Properties predicted by machine learning for real and hypothetical materials.

ML-DFT-HSE06 predicts that Cl₃₅Cs₆Mg₁₀Rb₉(011) surface [C222₁] (from the bulk band edges) has an ionization potential of 7.49 eV. ML-r²SCAN+rVV10 gives the (100) surface of Hg2SnS2Br2 [P21/c] (from the bulk band edges) an ionization potential of 5.93 eV. ML-r²SCAN+U gives the (110) surface of Ba2CoNpO6 [Fm-3m] (from the bulk band edges) an ionization potential of 5.55 eV. ML-DFT-r2SCAN gives B₂BaN₂OS₇(10-1) surface [P2₁/c] (from the bulk band edges) an ionization potential of 5.97 eV. ML-DFT-r2SCAN gives the (10-1) surface of RbY4TaO9 [P21/m] (from the bulk band edges) an ionization potential of 5.21 eV. ML-DFT-HSE06 predicts that AlCdLa₃S₇(0001) surface [P6₃] (from the bulk band edges) has an ionization potential of 6.15 eV. ML-DFT-HSE06 predicts that the (20-1) surface of Bi3Ga5S12 [C2/m] (from the bulk band edges) has an ionization potential of 6.48 eV. ML-DFT-HSE06 predicts that the (101) face of scandium orthovanadate (ScVO₄) [I4₁/a] (from the bulk band edges) has an ionization potential of 7.77 eV. ML-DFT-HSE06 gives the (101) surface of SnSe2 [P42/mnm] (from the bulk band edges) an ionization potential of 6.10 eV. ML-DFT-HSE06 gives CO(10-10) surface [P6₃mc] (from the bulk band edges) an ionization potential of 8.50 eV. ML-DFT-HSE06 gives B₂Nb₃O₁₂Rb₃(20-23) surface [P-6m2] (from the bulk band edges) an ionization potential of 6.97 eV. ML-DFT-HSE06 gives the (130) surface of La(CN2)F [Cmcm] (from the bulk band edges) an ionization potential of 5.76 eV. ML-DFT-HSE06 gives the (011) surface of C16H11N3O2 [P-1] (from the bulk band edges) an ionization potential of 6.02 eV. ML-r²SCAN+U gives BaFe₂O₇Si₂(110) surface [C2/c] (from the bulk band edges) an ionization potential of 4.95 eV. ML-DFT-HSE06 predicts that the (-121) surface of NbAsO4 [P-1] (from the bulk band edges) has an ionization potential of 7.96 eV. ML-DFT-r2SCAN gives B₅Cs₃K₃Na₃P₈(0001) surface [P-31m] (from the bulk band edges) an ionization potential of 2.58 eV. ML-DFT-HSE06 predicts that the (30-2) surface of NaAl31ZnPoAs32 [Cm] (from the bulk band edges) has an ionization potential of 5.31 eV. ML-DFT-HSE06 predicts that the (111) surface of Ca3SiI2 [Fddd] (from the bulk band edges) has an ionization potential of 3.43 eV. ML-r²SCAN+rVV10 predicts that La₂Se₇SrU(10-1) surface [P2₁/c] (from the bulk band edges) has an ionization potential of 4.87 eV. ML-DFT-r2SCAN predicts that Gd₂O₄Zn(20-3) surface [C2/m] (from the bulk band edges) has an ionization potential of 5.74 eV. ML-DFT-r2SCAN predicts that the (100) face of caesium metaphosphate (CsPO₃) [P2₁3] (from the bulk band edges) has an ionization potential of 6.52 eV. ML-r²SCAN+rVV10 predicts that the (10-1) surface of CsRbSn2Cl6 [C2/c] (from the bulk band edges) has an ionization potential of 5.94 eV. ML-DFT-HSE06 predicts that AuS₃ScSr(001) surface [Pnma] (from the bulk band edges) has an ionization potential of 4.81 eV. ML-DFT-HSE06 predicts that CsGeS₅Ta(01-1) surface [P-1] (from the bulk band edges) has an ionization potential of 5.98 eV. ML-DFT-HSE06 predicts that the (110) surface of Sr2ZnSi2O7 [P-421m] (from the bulk band edges) has an ionization potential of 7.06 eV. ML-DFT-HSE06 predicts that Cd₂HgTe₃(010) surface [Cc] (from the bulk band edges) has an ionization potential of 5.62 eV. ML-DFT-r2SCAN gives Ba₃F₁₀Th(130) surface [Cmcm] (from the bulk band edges) an ionization potential of 7.99 eV. ML-DFT-r2SCAN predicts that AsO₅P(001) surface [P2₁2₁2₁] (from the bulk band edges) has an ionization potential of 10.36 eV. ML-DFT-HSE06 gives CrO₂₄Sc₇Y₈(010) surface [P-1] (from the bulk band edges) an ionization potential of 5.69 eV. ML-DFT-r2SCAN predicts that O₃PdRa(010) surface [C222₁] (from the bulk band edges) has an ionization potential of 4.25 eV. ML-DFT-HSE06 gives the (001) surface of Be2Si5N8 [P21/m] (from the bulk band edges) an ionization potential of 7.20 eV. ML-DFT-HSE06 predicts that the (1-21) surface of C13H10F3NO2 [P-1] (from the bulk band edges) has an ionization potential of 6.36 eV.